Surrogate-model predictions

4H-SiC, Au-C pair (Au(C)–C(i))
functional: surrogate HSE
pairing energy for Au(C)′′ + C(i)× -> (Au(C)-C(i))′′ (positive means attraction): 1.91 eV

MgO in Fm-3m, Te on O's site next to interstitial vanadium (V, which isn't a vacancy)
functional: ML-predicted HSE
pairing energy for Te(O)•• + vanadium(i)••• -> (Te(O)-vanadium(i))••••• (positive means attraction): -1.24 eV

alpha-quartz SiO2, Hf-Zn pair (Hf(Si)–Zn(Si))
functional: surrogate HSE
pairing energy for Hf(Si)× + Zn(Si)× -> (Hf(Si)-Zn(Si))× (positive means attraction): 1.03 eV

monoclinic ZrO2 in P2_1/c, W-Zn pair (W(Zr)–Zn(Zr))
functional: ML-estimated HSE
pairing energy for W(Zr)•• + Zn(Zr)× -> (W(Zr)-Zn(Zr))•• (positive means attraction): 0.41 eV

AlAs in F-43m, He migration by the interstitial mechanism, zinc-blende, charge 0
functional: ML-HSE
migration barrier: 0.92 eV

alpha-Al2O3, Li-Ti pair (Li(Al)–Ti(Al))
functional: ML-estimated HSE
remark: shallow levels aren't counted
double donor level (2+/1+) above Ev: 0.29 eV

Si2N2O in Cmc2_1, Sn-vacancy pair (Sn(Si)–Vac(Si))
functional: estimated HSE
remark: shallow levels aren't counted
double acceptor level (1-/2-) above Ev: 2.8 eV

ordered zinc-blende Si0.5Ge0.5, migration of the C interstitial, charge state +2
functional: ML-estimated HSE
migration barrier: 0.88 eV

zinc-blende CdTe in F-43m, vacancy-Li pair (Vac(Cd)–Li(i))
functional: estimated HSE
pairing energy for neutral pair from neutral constituents (positive means attraction): 1.39 eV

cuprite Cu2O, migration of the Si interstitial, charge state +4
functional: ML-predicted r²SCAN
migration barrier: 1.09 eV

β-Ga2O3 in C2/m, C on Ga's site next to interstitial Cl
functional: surrogate HSE
pairing energy for C(Ga)•• + Cl(i)• -> (C(Ga)-Cl(i))••• (positive means attraction): 0.7 eV

ordered Hf0.5Zr0.5O2 in Pc, Mn-W pair (Mn(Hf)–W(Hf)), long-range-ordered alloy
functional: ML-estimated HSE
remark: shallow levels aren't counted
donor level (1+/0) above Ev: 2.45 eV

wurtzite GaN, Hf-Sr pair (Hf(Ga)–Sr(Ga))
functional: ML-estimated HSE
pairing energy for Hf(Ga)• + Sr(Ga)× -> (Hf(Ga)-Sr(Ga))• (positive means attraction): 0.23 eV

diamond cubic Si in Fd-3m, As on Si's site next to B on Si's site
functional: estimated HSE
pairing energy for neutral pair from neutral constituents (positive means attraction): 1.51 eV

alpha-quartz GeO2 in P3121, La on Ge's site next to interstitial O
functional: ML-estimated HSE
pairing energy for Fermi level in the middle of the gap (positive means attraction): 0.85 eV

Ge-I, P-S pair (P(Ge)–S(Ge))
functional: estimated HSE
pairing energy for Fermi level at the conduction band minimum (positive means attraction): 0.94 eV